At the ML-DFT-r2SCAN level, La4Cu2Sn5 in C2/m, no. 12 shows an E_coh per atom of 4.4 eV per atom.

At the ML-r²SCAN+rVV10 level, Pd3VSe4 in P-43m, no. 215 shows an E_coh per atom of 4.0 eV per atom.

According to ML-DFT-r2SCAN, RuNi3 in I4/mmm, no. 139 has an E_coh per atom of 5.0 eV per atom.

At the ML-DFT-r2SCAN level, Mg2Hf7O16 in P-31m, no. 162 shows an E_coh per atom of 7.3 eV per atom.

According to ML-DFT-r2SCAN, Nb4Fe7Sn in P-3m1, no. 164 has an E_coh per atom of 5.2 eV per atom.

At the ML-DFT-r2SCAN level, Y4Ta3TiGe3O21 in C2/m, no. 12 shows an E_coh per atom of 6.7 eV per atom.

At the ML-DFT-r2SCAN level, Sr2Pd3Au3 in Pmmm shows an E_coh per atom of 3.8 eV per atom.

At the ML-DFT-r2SCAN level, Hf8Ga3Si4N9 in Pm-3m, no. 221 shows an E_coh per atom of 6.3 eV per atom.

At the ML-DFT-r2SCAN level, Mg2SnPdN4 in Pc, no. 7 shows an E_coh per atom of 4.0 eV per atom.

According to ML-DFT-r2SCAN, Cu4Co in P-43m, no. 215 has an E_coh per atom of 4.0 eV per atom.

According to ML-DFT-r2SCAN, Ba3La2CrO9 in Pm-3m has an E_coh per atom of 5.8 eV per atom.

According to ML-DFT-r2SCAN, Hf9V12Bi3C5N9 in Amm2, no. 38 has an E_coh per atom of 6.4 eV per atom.

According to ML-r²SCAN+rVV10, Y2SiP in Cmcm, no. 63 has an E_coh per atom of 5.7 eV per atom.

According to ML-r²SCAN+rVV10, Ni2MnS3 in P2_1/m, no. 11 has an E_coh per atom of 4.3 eV per atom.

According to ML-DFT-r2SCAN, Nd3IrGa2 in P4/mmm, no. 123 has an E_coh per atom of 4.8 eV per atom.

At the ML-r²SCAN+rVV10 level, Cs2ZrAg2S4 in C2/m, no. 12 shows an E_coh per atom of 4.2 eV per atom.